The following values are all machine-learning estimates of the named functional's results, rather than calculations or measurements. Some random noise has been added.

The energy of segregation (dopant at the optimal interface site minus dopant in the semiconductor) that ML-estimated r2SCAN assigns to interstitial Hf in the interfacial region of Sn (white tin)/Si(111) (remark: an idealized interface) is about -2.1 eV.
At the ML-estimated HSE06 level, the interstitial-to-cluster binding energy for a single Hf interstitial added to a vacancy decorated with two S on adjacent substitutional sites in silicon (remark: all defects neutral) is 2.8 eV.
For the segregation energy (minimum dopant energy over interface sites minus its energy within the semiconductor) for the Co_i defect where Y2In meets Si(001) (remark: an idealized interface), the ML-estimated r2SCAN value is -1.8 eV.
Using ML-estimated HSE06, we find that the defect-pair binding energy for the 1NN complex of one Zn atom in an interstitial position with the vanadium interstitial in α-quartz SiO2 (remark: all defects neutral) is about 1.20 eV.
Density functional theory with ML-estimated HSE06 puts the pair binding strength (energy by which the neutral pair lies below its separate neutral constituents) for an interstitial Zn atom paired with one Be atom in place of a host Ga atom at nearest-neighbour distance in zinc-blende GaSb at about 1.5 eV.
If ML-estimated HSE06 is used for Zn at a site normally held by Si as a nearest neighbour of a single Cr atom replacing Si in Si, the resulting neutral binding energy (referenced to the two isolated neutral defects, positive if pairing is favoured) is about 0.35 eV.
The ML-estimated r2SCAN functional places the segregation energy (minimum dopant energy over interface sites minus its energy within the semiconductor) for interstitial Ag at an interface site in the ZrSi2 (C49)/Si(110) stack (remark: an idealized interface) at about -2.3 eV.
Checked the ML-estimated HSE06 overall binding energy for a vacancy whose nearest neighbours include three Al and one Zn in Si (Fd-3m) (remark: all defects neutral) and got 5.29 eV.
Note on the complex formed when the F interstitial joins a cluster of one As substituted next to a vacancy in silicon (remark: all defects neutral): incremental interstitial binding energy with ML-estimated HSE06 is 3.1 eV.
In the ML-estimated r2SCAN description of the N_i defect at the Si(001) face beneath a layer of MgIn (relaxed from COD 1538230) (remark: an idealized interface), the minimum segregation energy (interface minus semiconductor interior, at the most favourable site) is -3.1 eV.
Q: What is the ML-estimated r2SCAN interface segregation energy (referenced to the dopant inside the semiconductor, negative if the best interface site attracts it) for a single As atom replacing Si at an interface site in the Er (hcp)/Si(110) stack (remark: an idealized interface)? A: about -1.4 eV.
Density functional theory with ML-estimated HSE06 puts the defect-pair binding energy for the nearest-neighbour pair of Sr at a site normally held by Mg and F on the O sublattice in rock-salt MgO (remark: all defects neutral) at about 0.96 eV.
